| Formula | Space group | Case | Method | Remark | Formation energy in the -1 charge state with the Fermi level at the valence band maximum [eV] |
|---|---|---|---|---|---|
| monoclinic lithium barium rhenium nitride LiBa2ReN4 | P21/m | C substituting for N, growth conditions giving the lowest defect formation energy | ML-r2SCAN with HSE06 band edges | further charges may be stable | 3.18 |
| monoclinic barium palladium sulfide BaPd2S4 | P21/m | As substituting for S, growth conditions giving the lowest defect formation energy | ML-r2SCAN with HSE06 band edges | further charges may be stable | 2.29 |
| tetragonal FLi5O16Pr4Si4 | I-4 | P substituting for Si, growth conditions giving the lowest defect formation energy | ML-r2SCAN with HSE06 band edges | further charges may be stable | 7.11 |
| triclinic Rb2SSe2Sn | P-1 | Sr substituting for Rb, growth conditions giving the lowest defect formation energy | ML-r2SCAN+rVV10 with HSE06 band edges | further charges may be stable | 3.50 |
| AgInW2O8 | P2/c | Ni on In's site, in the growth that favours it most | ML-r2SCAN with HSE06 band edges | further charges may be stable | 2.14 |
| cubic ordered AlSb0.25As0.75 | P-43m | C substituting for Sb, growth conditions giving the lowest defect formation energy | ML-r2SCAN+rVV10 with HSE06 band edges | further charges may be stable | 1.71 |
| tetragonal cadmium indium phosphide CdInP2 | I-42d | Pr substituting for In, growth conditions giving the lowest defect formation energy | ML-r2SCAN+rVV10 with HSE06 band edges | further charges may be stable | 3.44 |
| orthorhombic ordered Mg0.25Cd0.75Te | Amm2 | Co substituting for Mg, growth conditions giving the lowest defect formation energy | ML-r2SCAN+rVV10 with HSE06 band edges | further charges may be stable | 2.19 |
| rhombohedral As2O8Zn3 | R-3m | H interstitial, growth conditions giving the lowest defect formation energy | ML-r2SCAN with HSE06 band edges | further charges may be stable | 5.28 |
| tetragonal As2Ge | P-421m | As interstitial, growth conditions giving the lowest defect formation energy | ML-r2SCAN with HSE06 band edges | further charges may be stable | 2.76 |
| monoclinic hafnium oxide HfO2 | P21/c | F substituting for O, growth conditions giving the lowest defect formation energy | ML-r2SCAN with HSE06 band edges | further charges may be stable | 6.46 |
| monoclinic cadmium vanadium oxide CdV2O6 | C2/m | Co substituting for vanadium, growth conditions giving the lowest defect formation energy | ML-r2SCAN with HSE06 band edges | further charges may be stable | 4.84 |